Estimated by a model fitted to DFT

With ML-HSE06, we obtain for the nearest-neighbour configuration of Cd substituting for Be and the P_O substitutional defect in wurtzite BeO a binding energy (positive if they attract) (Cd_Be(0) + P_O(0) → Cd_Be–P_O(0)) of 0.88 eV.

With estimated HSE06, we obtain for the Ca_Ga substitutional defect in the first coordination shell of Mg at a site normally held by Ga in beta-Ga2O3 a pair binding energy at total charge -2 of -0.47 eV.

Calculations on one La atom in place of a host In atom paired with Ta on the Ga sublattice at nearest-neighbour distance in InGaZnO4 (P2/m) (an ordered alloy) with ML-estimated HSE06 yield a neutral binding energy of 0.15 eV.

With estimated HSE06, we obtain for Zn on Si's site next to interstitial Fe in silicon a binding energy of the neutral pair of 1.72 eV.